Estimates, from a fitted model

# ML-estimated energy of formation [eV/atom]; ML-estimated bulk modulus K [GPa]
Zn3Ge4: 0.00 69
Cs3Na(WO4)2: -2.34 27.8
SmTe3: -1.04 45.0
AlN0.999Se0.001: -1.64 212
In2Fe: 0.03 82
Fe0.08Co0.92As2.92: -0.25 127
Nd1.4Y0.6O3: -3.78 136
Ag2GeH6: 0.19 25.7
PbOs: 0.38 121
Rb(CuTe)2: -0.51 32.6
Hf0.2Zr0.8N1.2: -1.85 223
Gd6Pt4Pb2O21: -2.25 180
Te0.94Se0.06: -0.02 20.3
CeMn2Ni2Sn4: -0.38 85
KTbBr4: -2.13 15.2
BrCl5: -0.14 6.7
MgMn: 0.01 58
AgSNO: -0.09 22.7
cubic Sr3N2 (Ia-3, No. 206): -0.69 61
Ti3Pd4: -0.59 161
La2B6S5O7: -2.23 45.2
Cd0.9F0.1: -0.29 54
Gd4MgSe2N2O10: -2.49 105
SiCrS2: -0.70 67